RbAuTeS3 (space group P2_13, no. 198) was studied in ML-DD-r²SCANH with spin-orbit coupling, where its excess of the least direct gap over the band gap by DD-r2SCANH equals 0.038 eV.
CuHf(GaO3)2 (space group P2_1, no. 4) was studied in ML-r2SCAN, where its distance to the next conduction band of its spin equals 0.03 eV.